Properties predicted by machine learning for possibly hypothetical materials (not calculations)

[ML-r²SCAN+rVV10] monolayer α-In2Se3 (tetrahedral In down) on Ni(111): unrelaxed separation energy per unit area = 1.3 J/m2
[ML-r²SCAN+rVV10] monolayer ZrS2 on Ir(111): unrelaxed separation energy per unit area = 1.7 J/m2
[ML-r²SCAN+rVV10] PtTe contact to single-layer Bi₂Te₃: unrelaxed separation energy per unit area = 0.3 J/m2
[ML-r²SCAN+rVV10] Hf(101̄0) contact to single-layer α-In₂Se₃ (tetrahedral In down): unrelaxed separation energy per unit area = 5.9 J/m2
[ML-r²SCAN+rVV10] HfSiS contact to single-layer WSe₂: unrelaxed separation energy per unit area = 0.3 J/m2
[ML-r²SCAN+rVV10] Ca₂N contact to single-layer MoSe₂: unrelaxed separation energy per unit area = 1.5 J/m2
[ML-r²SCAN+rVV10] monolayer MoSi2N4 on NbC(100): unrelaxed separation energy per unit area = 0.5 J/m2
[ML-r²SCAN+rVV10] monolayer Sb2Te3 on Y(0001): unrelaxed separation energy per unit area = 3.9 J/m2
[ML-r²SCAN+rVV10] TaN(110) contact to single-layer MoS₂: unrelaxed separation energy per unit area = 1.7 J/m2
[ML-r²SCAN+rVV10] RuO₂(110) contact to single-layer SnO: unrelaxed separation energy per unit area = 1.6 J/m2
[ML-r²SCAN+rVV10] Au(111) contact to single-layer PtS₂: unrelaxed separation energy per unit area = 0.7 J/m2
[ML-r²SCAN+rVV10] monolayer MoTe2 on Tl(10-10): unrelaxed separation energy per unit area = 0.4 J/m2
[ML-r²SCAN+rVV10] Td-WTe₂ contact to single-layer WSi₂N₄: unrelaxed separation energy per unit area = 0.3 J/m2
[ML-r²SCAN+rVV10] Os(0001) contact to single-layer GaTe: unrelaxed separation energy per unit area = 1.2 J/m2
[ML-r²SCAN+rVV10] Pt(111) contact to single-layer PdSe₂: unrelaxed separation energy per unit area = 1.8 J/m2
[ML-r²SCAN+rVV10] monolayer ZrS2 on Ag(100): unrelaxed separation energy per unit area = 0.9 J/m2
[ML-r²SCAN+rVV10] Ru(112̄0) contact to single-layer HfSe₂: unrelaxed separation energy per unit area = 2.1 J/m2
[ML-r²SCAN+rVV10] IrO₂(110) contact to single-layer ZrS₂: unrelaxed separation energy per unit area = 0.4 J/m2
[ML-r²SCAN+rVV10] Ru(101̄0) contact to single-layer antimonene: unrelaxed separation energy per unit area = 3.6 J/m2
[ML-r²SCAN+rVV10] TiTe₂ contact to single-layer SnS: unrelaxed separation energy per unit area = 0.3 J/m2
[ML-r²SCAN+rVV10] monolayer α-In2Se3 (tetrahedral In down) on Mo(100): unrelaxed separation energy per unit area = 5.4 J/m2
[ML-r²SCAN+rVV10] Bi(0001) contact to single-layer h-BN: unrelaxed separation energy per unit area = 0.2 J/m2
[ML-r²SCAN+rVV10] monolayer α-In2Se3 (tetrahedral In down) on Re(0001): unrelaxed separation energy per unit area = 3.0 J/m2
[ML-r²SCAN+rVV10] monolayer α-In2Se3 (tetrahedral In down) on Cd(0001): unrelaxed separation energy per unit area = 0.4 J/m2
[ML-r²SCAN+rVV10] monolayer PtS2 on WSi2(110): unrelaxed separation energy per unit area = 1.4 J/m2
[ML-r²SCAN+rVV10] monolayer SnSe on Au(110): unrelaxed separation energy per unit area = 1.1 J/m2
[ML-r²SCAN+rVV10] Rh(110) contact to single-layer WSSe (S side down): unrelaxed separation energy per unit area = 1.6 J/m2
[ML-r²SCAN+rVV10] Ga(010) contact to single-layer SnS: unrelaxed separation energy per unit area = 1.0 J/m2
[ML-r²SCAN+rVV10] monolayer MoSSe (S side down) on Mo(110): unrelaxed separation energy per unit area = 2.0 J/m2
[ML-r²SCAN+rVV10] monolayer WS2 on Ta(100): unrelaxed separation energy per unit area = 2.1 J/m2
[ML-r²SCAN+rVV10] Au(110) contact to single-layer WSSe (S side down): unrelaxed separation energy per unit area = 0.8 J/m2
[ML-r²SCAN+rVV10] Os(101̄0) contact to single-layer Bi₂Te₃: unrelaxed separation energy per unit area = 3.2 J/m2